Estimates for ideal, clean interfaces

crystal	method	remark	result
Ru(0001)/Ta-terminated Ta₂B(001) (CuAl2 type) stack	ML-estimated r²SCAN+rVV10	this method has passed no lab check, and failed one on pairs that react	separation work 5.88 J/m^2
Pm3̄m KMgH₃(100)/P4₂/nmc ZrO₂(001) stack	ML-estimated r²SCAN+rVV10	-	ideal work of separation (W_sep) 0.37 J/m^2
Cmc2₁ Bi₂GeO₅(110)/Pm3̄m TlBr(100) stack	ML-estimated r²SCAN+rVV10	-	ideal work of separation (W_sep) 0.45 J/m^2
P3₁21 GeO₂(101̄0)/P6₃/mmc GaSe(0001) stack	ML-estimated r²SCAN+rVV10	-	ideal work of separation (W_sep) 0.11 J/m^2